Output of a DFT surrogate for real and hypothetical materials:

With ML-DFT-r2SCAN, we obtain for a neutral Pt vacancy in LaZnPtAu (P-6m2) (Pt-rich) a change of net moment of 0.00 μB.

With ML-r²SCAN+rVV10 with HSE06 band edges, we obtain for Sb on Te's site in InSiTe3 (P-31m) (in the growth that favours it most) (remark: further charges may be stable) a formation energy with Fermi level at valence band top (charge +1) of 0.83 eV.

With ML-DFT-r2SCAN, we obtain for monoclinic Pd3Ir14Co2Ga7Sc42 (P2/m) a Debye temperature of 304 K.

With ML-DFT-r2SCAN, we obtain for TaCuAu4 (P4/mmm) a resistivity times mean free path along best axis of 8.5 ×10⁻¹⁶ Ω m².

With ML-r²SCAN+rVV10, we obtain for tetragonal NaYZnTe4Pd (I-4) a cohesive energy of 3.53 eV/atom.

Calculations on rhombohedral TaCdTl2S2 (R3m) with ML-r²SCAN+rVV10 yield a states at Fermi level of 0.358 per eV per atom.

Calculations on Nd2CoC (Immm) with ML-DFT-r2SCAN (remark: 4f moments left out) yield a size of the spin polarisation at Fermi level of 0.4 %.

Calculations on tetragonal Ni3InTi12Ta4 (P4/mmm) with ML-DFT-r2SCAN yield an interband ε2 (0.5 eV) of 89.

With ML-DFT-r2SCAN, we obtain for rhombohedral Pt6PdCa3B2 (R-3m) a daylight through a 10 nm film of 28.5 %.

With ML-DFT-r2SCAN, we obtain for tetragonal GaV (P4/mmm) an interband ε2 (1 eV) of 21.3.

With ML-DFT-r2SCAN, we obtain for tetragonal Mo4CuMg3 (I4/mmm) a mean field temperature of 144 K.

With ML-DFT-r2SCAN, we obtain for orthorhombic RuMnV4 (Cmmm) a largest spin moment within a sphere of 2.27 μB.

Calculations on YTl2BiWS8 (P2/m) with ML-r²SCAN + spin-orbit coupling yield a valence spin splitting of 0.00 meV.

Calculations on tetragonal Re2Bi2O7 (I41/a) with ML-r²SCAN+U yield a distance to the next conduction band of its spin of 0.11 eV.

With ML-r²SCAN+rVV10, we obtain for trigonal Sn6SrY2 (P-3m1) a states at Fermi level of 0.405 per eV per atom.

Calculations on Ba2CaIn2P4 (C2/m) with ML-r²SCAN+rVV10 yield a vibrational free energy (1000 K) of -417 meV/atom.

Calculations on cubic SnAgSb (F-43m) with ML-r²SCAN+rVV10 yield an elastic constant (C11) of 73 GPa.

With ML-DFT-r2SCAN, we obtain for cubic Mo22Mg (Fd-3m) an interband ε2 (1.5 eV) of 38.7.

With ML-DFT-r2SCAN, we obtain for monoclinic Cs2AgC2O6 (C2/m) (at 300 K) a lattice thermal diffusivity of 0.72 mm²/s.

Calculations on monoclinic ZnSnPd6Ba2 (C2/m) with ML-DFT-r2SCAN yield an interband ε2 (1 eV) of 19.9.

With ML-DFT-r2SCAN, we obtain for Hf3Ta2Te4 (C2/m) a cohesive energy with spin-orbit coupling of 5.16 eV/atom.

With ML-DFT-r2SCAN, we obtain for KNbTlOsO6 (R-3) a states at Fermi level with spin-orbit coupling of 0.204 per eV per atom.

With ML-r²SCAN+rVV10, we obtain for hexagonal ZrWSeS3 (P-6m2) a transverse sound speed of 2.25 km/s.

With ML-r²SCAN+rVV10, we obtain for monoclinic Mg10Bi2Te7 (P21) an electron density of states mass of 0.225 m_e.